Formula & Symmetry & Method & Remark & R2SCAN gap with the coupling [eV] \\
\hline
Ga3Ag7Hg3AuF25 & R3 & ML-r²SCAN+SOC & - & 0.67 \\
Nd3AsTe3 & R3c & ML-r²SCAN+SOC & 4f levels left out & 0.58 \\
Zn2LaRbSe4 & P2/m, #10 & ML-r²SCAN+SOC & - & 1.82 \\
SrMg3SiH4 & Cm, #8 & ML-r²SCAN+SOC & - & 1.34 \\
LuSc15W16N48 & R3, #146 & ML-r²SCAN+SOC & - & 1.65 \\
CeTl4In2P2S12 & P-42c, #112 & ML-r²SCAN+SOC & - & 0.76 \\
LiZrON & Cmcm, #63 & ML-r²SCAN+SOC & - & 2.05 \\
C9H9N3O6AgS2V & P-1, #2 & ML-r²SCAN+SOC & - & 1.61 \\